Machine-learning estimates, not calculations

Q: What does ML-r2SCAN+rVV10 give for Pnma NiGe(101) on a C2/m CuAl(10-1) substrate?
A: The separation work is 2.87 J/m^2.

Task: estimate the ML-r2SCAN+rVV10 result for P-31m BaSb<sub>2</sub>O<sub>6</sub>(11-20) on a C2/c SrAl<sub>4</sub>O<sub>7</sub>(100) substrate.
Answer: separation work 1.57 J/m^2